A fitted model's guesses (not calculations)

When Ag on O's site in Ca3TeO6 in P21/c is calculated with ML-r2SCAN with HSE06 band edges (remark: further charges may be stable), the (+/0) CTL above the VBM is 3.34 eV.
When the point defect In_Bi in trigonal BiGaO6Te in P312 is calculated with ML-r2SCAN with HSE06 band edges (remark: further charges may be stable), the (+/0) CTL above the VBM is 0.50 eV.
We ran ML-DD-RSH-CAM on the point defect V_O in triclinic Au4Bi7O18Y in P1 (remark: further charges may be stable) and found that its (+/0) CTL above the VBM is 1.90 eV.
When interstitial O in MgO in R3m is calculated with ML-r2SCAN with HSE06 band edges (remark: further charges may be stable), the (+/0) CTL above the VBM is 0.71 eV.
We ran ML-r2SCAN+rVV10 with HSE06 band edges on O on As's site in Cd2GeSiAs4 in I-4 (remark: further charges may be stable) and found that its (+/0) CTL above the VBM is 0.43 eV.
When the point defect Sr_Li in tetragonal LiMgNbO4 in P4322 is calculated with ML-hybrid DFT (HSE06) (remark: further charges may be stable), the (+/0) CTL above the VBM is 4.55 eV.
We ran ML-hybrid DFT (HSE06) on the point defect P_Ga in cubic AlGa7P8 in F-43m (remark: further charges may be stable) and found that its (+/0) CTL above the VBM is 1.33 eV.
We ran ML-r2SCAN with HSE06 band edges on the point defect Mn_V in cubic Mn3S4V in P-43m (remark: further charges may be stable) and found that its (+/0) CTL above the VBM is 0.62 eV.
When the point defect Ca_In in monoclinic Ag2In2Se3Te in C2 is calculated with ML-DD-RSH-CAM (remark: further charges may be stable), the (+/0) CTL above the VBM is 0.01 eV.
When N vacancy in Hf2(CN2)N2 in Immm is calculated with ML-r2SCAN with HSE06 band edges (remark: further charges may be stable), the (+/0) CTL above the VBM is 3.05 eV.
When the point defect Co_O in hexagonal GeO6SeSr in P-6c2 is calculated with ML-DD-RSH-CAM (remark: further charges may be stable), the (+/0) CTL above the VBM is 4.46 eV.
When interstitial Ag in AgRbTe in Pnma is calculated with ML-hybrid DFT (HSE06) (remark: further charges may be stable), the (+/0) CTL above the VBM is 1.59 eV.